README: all listed values are machine-learned estimates of what the stated method would give and should not be cited as calculations or measurements. Some random noise has been added.

Next is the Pd(111)/ZnO(10-10) (wurtzite structure) interface after the addition of a sheet density of 9.0e14 Cl atoms per cm² (remark: not checked against measurements), where ML-estimated r2SCAN puts the relaxed work of adhesion at 0.20 J/m².
In ML-estimated r2SCAN+rVV10, the separation energy per unit area (after relaxation, impurity kept on the side that minimizes the energy) associated with β-gallia-type Ga2O3(100) covered first with a sheet density of 7.3e14 O atoms per cm² and then with Sn(100) (remark: this method failed a lab check: a work of adhesion's change between two substrates) is about 0.6 J/m2.
Turning to Na(110)/Sn-ended Zr2SnC(0001) (211 MAX structure) with 9.7e14 atoms/cm² of Cl between film and substrate (remark: not checked against measurements), the ML-estimated r2SCAN relaxed separation energy per unit area amounts to 1.2 J/m2.
If ML-estimated r2SCAN+rVV10 is used for Pb(001)/Sn-ended 211 MAX-type Zr2SnC(0001) with 5.1 atoms/nm² of F between film and substrate (remark: this method has passed no lab check, and failed one on pairs that react), the resulting relaxed separation work is about 1.1 J/m².
For the interface between Mg(0001) and Ti2N(111) (anti-rutile structure) containing C at 7.0 atoms per nm² (remark: not checked against measurements), the relaxed separation work (lower of the values for leaving the impurity on the film or on the substrate) at the ML-estimated r2SCAN level of theory is 2.33 J/m2.
The ML-estimated r2SCAN value of the relaxed adhesion energy (work per area to split the interface, minimized over which surface keeps the impurity) for Sb(0001) deposited over H at 1 monolayer coverage on La2O3(0001) (A-type sesquioxide structure) (remark: not checked against measurements) is 0.2 J/m2.
ML-estimated r2SCAN predicts the work of separation (relaxed separated slabs minus the joined interface, per unit area, with the impurity on its preferred side) for Ru(0001) in contact with MoO2(100) (tugarinovite structure) across an interface containing 11.0 atoms of C per square nanometre (remark: not checked against measurements) to be 1.0 J/m2.
With ML-estimated r2SCAN, the work of separation (relaxed separated slabs minus the joined interface, per unit area, with the impurity on its preferred side) for Pb(001) bonded to TaN-ended TaN(11-21) (ε-TaN structure) with Si at a coverage of 3/4 ML in between (remark: not checked against measurements) is about 0.9 J/m2.
